Estimates for ideal, clean interfaces

| compound | functional | remark | work of separation [J/m²] |
|---|---|---|---|
| VRh3(111) (Pm-3m) covered by PrMg(111) (Pm-3m) | ML-r2SCAN+rVV10 | - | 3.4 |
| Fm-3m KF(100) on F-43m BeTe(100) | ML-r2SCAN+rVV10 | - | 0.2 |
| Bi2Te3(0001) (R-3m) covered by Pt2Si3(0001) (P63/mmc) | ML-r2SCAN+rVV10 | this method failed a lab check: work of separation | 1 |
| Im-3m Li(100) on P-3m1 CaMg2Bi2(0001) | ML-r2SCAN+rVV10 | this method failed a lab check: work of separation | 1.1 |
| CuAu(101) (P4/mmm) covered by TbAs(100) (Fm-3m) | ML-r2SCAN+rVV10 | - | 1.7 |
| Cu3Al(001) (Pmmn) covered by TiRu(100) (Pm-3m) | ML-r2SCAN+rVV10 | - | 3.8 |
| Fd-3m LuRh2(100) on P-3m1 Ta2C(0001) | ML-r2SCAN+rVV10 | - | 4.7 |
| YAlO3(100) (Pnma) covered by YNi2(100) (Fd-3m) | ML-r2SCAN+rVV10 | this method failed a lab check: work of separation | 2 |
| Ba2ZnN2(001) (I4/mmm) covered by ZrNi3(10-10) (P63/mmc) | ML-r2SCAN+rVV10 | this method failed a lab check: work of separation | 2.4 |
| P63/mmc PtSb(10-10) on Fm-3m Pt(111) | ML-r2SCAN+rVV10 | - | 2.4 |
| Lu(0001) (P63/mmc) covered by Co2Al9(101) (P21/c) | ML-r2SCAN+rVV10 | - | 3.4 |
| AgLaOS(001) (P4/nmm) covered by Co2FeAl(100) (Fm-3m) | ML-r2SCAN+rVV10 | this method failed a lab check: work of separation | 2.2 |
| ZrO2(110) (Fm-3m) covered by CuRhO2(10-14) (R-3m) | ML-r2SCAN+rVV10 | - | 1 |
| Sn(110) (I41/amd) covered by Nb(100) (Im-3m) | ML-r2SCAN+rVV10 | - | 3 |
| TlBr(110) (Pm-3m) covered by Ti8Se3(001) (C2/m) | ML-r2SCAN+rVV10 | this method failed a lab check: work of separation | 1.2 |
| GeO2(10-10) (P3121) covered by SrZnO2(001) (Pnma) | ML-r2SCAN+rVV10 | - | 2.7 |
| RuB2(100) (Pmmn) covered by Pd(111) (Fm-3m) | ML-r2SCAN+rVV10 | - | 4.4 |
| I-42d CuBS2(101) on Ia-3 Y2O3(110) | ML-r2SCAN+rVV10 | - | 1.4 |
| MgB2(10-11) (P6/mmm) covered by NbIr(100) (P4/mmm) | ML-r2SCAN+rVV10 | - | 4.1 |
| Ba2ZnSb2(110) (Ibam) covered by LaZn5(10-10) (P6/mmm) | ML-r2SCAN+rVV10 | this method failed a lab check: work of separation | 1 |
| YSi2(001) (I41/amd) covered by Zr5Al3C(10-10) (P63/mcm) | ML-r2SCAN+rVV10 | - | 3.1 |
| Ru(10-11) (P63/mmc) covered by NbGa3(001) (I4/mmm) | ML-r2SCAN+rVV10 | - | 4.8 |
| NdSF(001) (P4/nmm) covered by Pd7Se2(10-1) (P21/c) | ML-r2SCAN+rVV10 | this method failed a lab check: work of separation | 1.3 |
| CaTe(100) (Fm-3m) covered by TmNiSb(100) (F-43m) | ML-r2SCAN+rVV10 | - | 1.5 |
| Te2O5(10-1) (P21) covered by MgB9N(0001) (R-3m) | ML-r2SCAN+rVV10 | - | 4.4 |
| NbN(10-12) (P-6m2) covered by NbSi2(0001) (P6222) | ML-r2SCAN+rVV10 | - | 3.8 |
| P4/mmm CoPt(101) on I4/mcm AgAuF4(112) | ML-r2SCAN+rVV10 | this method failed a lab check: work of separation | 1.2 |
| Im-3m K(100) on Pm-3m NdZn(110) | ML-r2SCAN+rVV10 | - | 0.7 |
| I4/mmm Y2BiO2(001) on Fm-3m Au(110) | ML-r2SCAN+rVV10 | - | 3 |
| Cmc21 ZrGeTe4(010) on I4/mmm Sr3Ti2O7(001) | ML-r2SCAN+rVV10 | - | 0.3 |
| PdGe(111) (Pnma) covered by ZrTe2(0001) (P-3m1) | ML-r2SCAN+rVV10 | - | 1 |
| TiW(111) (Fd-3m) [bcc (111)] covered by TaN(10-10) (P-6m2) | ML-r2SCAN+rVV10 | - | 3.5 |